Hg2WO5 (space group #12)
functional: ML-r²SCAN shifted to the HSE06 gap
direct optical absorption onset E_onset at 1 μm⁻¹: 3.9 eV

Ag2AuPS4 (space group #42)
functional: ML-r²SCAN shifted to the HSE06 gap
direct optical absorption onset E_onset at 1 μm⁻¹: 2.5 eV

BaY6Mg2O12 (space group #174)
functional: ML-r²SCAN shifted to the HSE06 gap
direct optical absorption onset E_onset at 1 μm⁻¹: 5.3 eV

Sr2CdCl6 (space group P21/c)
functional: ML-r²SCAN+rVV10 shifted to the HSE06 gap
direct optical absorption onset E_onset at 1 μm⁻¹: 5.9 eV

LiLaSeS (space group #160)
functional: ML-r²SCAN shifted to the HSE06 gap
direct optical absorption onset E_onset at 1 μm⁻¹: 3.5 eV

CsNaTaS4 (space group P21/m)
functional: ML-r²SCAN+rVV10 shifted to the HSE06 gap
direct optical absorption onset E_onset at 1 μm⁻¹: 2.6 eV

Sr2CuTe3O12 (space group #2)
functional: ML-r²SCAN shifted to the HSE06 gap
direct optical absorption onset E_onset at 1 μm⁻¹: 3.7 eV

Cr2(ThN2)3 (space group #167)
functional: ML-r²SCAN shifted to the HSE06 gap
direct optical absorption onset E_onset at 1 μm⁻¹: 2.3 eV

KNa2Ni2S4 (space group #14)
functional: ML-r²SCAN+U shifted to the HSE06 gap
direct optical absorption onset E_onset at 1 μm⁻¹: 1.8 eV

Yb2CuB4O10 (space group #14)
functional: ML-r²SCAN shifted to the HSE06 gap
direct optical absorption onset E_onset at 1 μm⁻¹: 3.9 eV

K3AcSc2O6 (space group #164)
functional: ML-r²SCAN shifted to the HSE06 gap
direct optical absorption onset E_onset at 1 μm⁻¹: 5.0 eV

O7H9BrNiN (space group #15)
functional: ML-r²SCAN+rVV10 shifted to the HSE06 gap
direct optical absorption onset E_onset at 1 μm⁻¹: 4.7 eV

La3ThTi2V2O12 (space group #1)
functional: ML-r²SCAN shifted to the HSE06 gap with spin–orbit coupling
direct optical absorption onset E_onset at 1 μm⁻¹: 1.6 eV

C10H22I2Si10NiS2 (space group #2)
functional: ML-r²SCAN+rVV10 shifted to the HSE06 gap
direct optical absorption onset E_onset at 1 μm⁻¹: 3.1 eV

Zn10Ge3O16 (space group #166)
functional: ML-r²SCAN+U shifted to the HSE06 gap
direct optical absorption onset E_onset at 1 μm⁻¹: 3.9 eV

RbH3Cl4 (space group #167)
functional: ML-r²SCAN+rVV10 shifted to the HSE06 gap
direct optical absorption onset E_onset at 1 μm⁻¹: 7.2 eV